Compound & Space group & Theory & Distance to the next valence band [eV] \\
\hline
Li2In2Te3Se & C2, monoclinic & ML-r2SCAN+rVV10 & 0.08 \\
CaNb2UO8 & Cmmm, orthorhombic & ML-r²SCAN & 0.07 \\